Estimates from a network trained on simulations (not calculations):

In8Ag4Bi9 (space group P21/c, No. 14)
functional: ML-r2SCAN
cohesive energy: 2.5 eV/atom

RbZnGaF6 (space group Imma)
functional: ML-r2SCAN shifted to the HSE06 gap + spin-orbit coupling
birefringence at 589 nm: 0.007